Estimated by a model fitted to DFT

ML-HSE06 gives a nearest-neighbor Ag_Hf–Si_Hf pair in monoclinic hafnium dioxide (P21/c, monoclinic) a binding energy (positive if they attract) (Ag_Hf(0) + Si_Hf(+1) → Ag_Hf–Si_Hf(+1)) of 0.95 eV. surrogate HSE06 gives a nearest-neighbor Ga_O–N_O pair in θ-aluminium oxide (C2/m, monoclinic) (remark: shallow levels aren't counted) a transition level above valence band (0/-1) of 4.51 eV.